A fitted model's guesses for real and hypothetical materials (not first-principles results)

[ML-r²SCAN] InSbO4 (indium antimonate) in #109: volume = 12 Å^3/atom